These calculated values have been blurred a little, so none is exact

We ran approximate HSE06 on C on Al's site next to interstitial O in alpha-Al2O3 [R-3c] and found that its binding energy (positive if they attract) (C_Al(+1) + O_i(-2) → C_Al–O_i(-1)) is 3.75 eV.
When N on S's site next to Ta on W's site in 2H-WS2 [P63/mmc] is calculated with approximate HSE06, the transition level above valence band (-1/-2) is 0.71 eV.
We ran approximate HSE06 on P on Si's site next to Si on N's site in beta-Si3N4 [P63/m] (remark: P_Si–Si_N(-1) can rearrange into a lower defect; P_Si–Si_N can rearrange into a lower defect) and found that its binding energy (positive if they attract) (Fermi level at mid-gap) is 1.95 eV.
We ran approximate HSE06 on the sulfur–vacancy pair moving on the silicon sublattice in 4H-silicon carbide (1+ charge state, unpaired electrons: 1) and found that its migration barrier (within the (0 0 1) plane) is 6.45 eV.
When a nitrogen–sodium defect pair (N_O–Na_Zn) in B4 zinc oxide is calculated with approximate HSE06 (remark: N_O–Na_Zn(+4) may not be converged; the host may rearrange around N_O(+3); a level of Na_Zn may be missing), the binding energy (positive if they attract) (N_O(+3) + Na_Zn(-1) + 2 h⁺ → N_O–Na_Zn(+4)) is 3.12 eV.
When a boron–silicon defect pair (B_Al–Si_Al) in wurtzite aluminum nitride [P63mc, #186] is calculated with approximate HSE06, the binding energy (positive if they attract) (B_Al(0) + Si_Al(+1) + e⁻ → B_Al–Si_Al(0)) is 0.37 eV.
When a carbon–silicon defect pair (C_N–Si_B) in c-boron nitride is calculated with approximate HSE06, the transition level above valence band (+1/0) is -0.14 eV.
We ran approximate HSE06 on a nitrogen–nitrogen defect pair (N_Se–N_Se) in zincblende zinc selenide (remark: the host may rearrange around N_Se–N_Se(+2)) and found that its transition level above valence band (+3/+2) is -0.3 eV.
When a barium–barium defect pair (Ba_Hf–Ba_Hf) in monoclinic hafnium oxide [P21/c, #14] is calculated with approximate HSE06 (remark: Ba_Hf–Ba_Hf(-2) has rearranged away from the named sites), the transition level above valence band (-2/-4) is 1.91 eV.
We ran approximate HSE06 on a chlorine–scandium defect pair (Cl_O–Sc_Zr) in baddeleyite (zirconia) and found that its binding energy (positive if they attract) (Fermi level at mid-gap) is 0.76 eV.
We ran approximate HSE06 on an arsenic–sulfur defect pair (As_Ga–S_As) in zincblende gallium arsenide [F-43m, #216] and found that its binding energy (positive if they attract) (As_Ga(0) + S_As(+1) → As_Ga–S_As(+1)) is 1.13 eV.
When a niobium–vacancy defect pair (Nb_Ti–V_O) in rutile (titanium dioxide) is calculated with approximate HSE06 (remark: sensitive to the host's soft mode), the binding energy (positive if they attract) (Fermi level at the host's own trapped electron's level) is -0.39 eV.
We ran approximate HSE06 on Hf on Si's site next to interstitial O in alpha-quartz SiO2 [P3221] and found that its binding energy (positive if they attract) (Hf_Si(0) + O_i(-1) → Hf_Si–O_i(-1)) is 0.77 eV.
When W on In's site next to a vacancy of Zn in InGaZnO4 [P2/m] (an ordered alloy) is calculated with approximate HSE06, the transition level below conduction band (+2/+1) is 3 eV.
When a fluorine–hafnium defect pair (F_O–Hf_Ga) in β-gallium oxide is calculated with approximate HSE06 (remark: F_O–Hf_Ga(0) has rearranged away from the named sites; at or just beyond a band edge in HSE06), the transition level below conduction band (+2/0) is -0.31 eV.
When a magnesium–vacancy defect pair (Mg_In–V_In) in cubic indium phosphide [F-43m, #216] is calculated with approximate HSE06 (remark: Mg_In–v_In(0) can rearrange into a lower defect; the host may rearrange around Mg_In–v_In(0); Mg_In–v_In can rearrange into a lower defect; v_In(0) can rearrange into a lower defect; the host may rearrange around v_In(0); v_In can rearrange into a lower defect), the binding energy (positive if they attract) (Mg_In(-1) + v_In(0) + h⁺ → Mg_In–v_In(0)) is 1.73 eV.